Neural-network predictions for materials that may not exist (not first-principles results)

C₈H₉Br₃O₂Te (space group No. 2) by ML-r2SCAN+rVV10 => average electron effective mass 3.1 m_0
YPt₃/InAlP₂(001) by ML-r2SCAN with HSE06 band edges (remark: this method failed a lab check) => Schottky barrier Φ_n 1.03 eV
LuTe₃ homobilayer by ML-r2SCAN+rVV10 (remark: this method failed a lab check) => work of separation 0.391 J m-2
Al₂Te₂S (space group No. 76) by ML-r2SCAN+rVV10 => estimated electronic band gap 2.51 eV
amorphous titanium germanium oxide (Ge/(Ti+Ge) = 0.12) by ML-r2SCAN with HSE06's shift (remark: a learned potential made the glass; this method failed a lab check) => estimated Tauc gap 4.05 eV
Zr₄ZnAuN₂ (space group No. 38) by ML-DFT (r2SCAN) => shear elastic modulus 83 GPa
C7H6AgN5 (space group P21/c) by ML-r2SCAN+rVV10 (remark: without LO-TO splitting) => maximum zone-center phonon frequency (no LO-TO splitting) 3230 1/cm
CsRbGdLuO₄ (space group No. 10) by ML-DFT (r2SCAN) => effective hole mass 2.74 m_0
Sr₂LiBr₃ (space group No. 11), (101) face by ML-r2SCAN+rVV10 => surface energy γ 0.32 J m-2
a-Li₀.₅₁Ta₀.₂₉Al₀.₂Ox by ML-DFT (r2SCAN) (remark: a learned potential made the glass) => total dielectric constant (electronic + ionic) 12.4
a-Sn₀.₅₁As₀.₄₉ by ML-r2SCAN with HSE06's shift (remark: a learned potential made the glass; this method failed a lab check) => estimated Tauc gap 0.53 eV
a-Ta₀.₅₈Zr₀.₁₉Hf₀.₁₃Ti₀.₁Ox by ML-DFT (r2SCAN) (remark: a learned potential made the glass) => total dielectric constant (electronic + ionic) 20.0